triclinic Mg2Ge2AsP3 (space group P1, no. 1); ML-DFT-HSE06; predicted band gap 2.03 eV
orthorhombic Ni2O3 (space group Ibca, no. 73), neutral V(Ni), Ni-rich chemical potentials; ML-r2SCAN+U; formation energy 4.65 eV
rhombohedral Cd9Zr2Mg9Ca4 (space group R-3m, no. 166); ML-DFT-r2SCAN; plasma frequency 2.91 eV
monoclinic Ni4Cu2ZnSr2F18 (space group P21/m, no. 11); ML-DFT-r2SCAN; electron effective mass 24.6 electron masses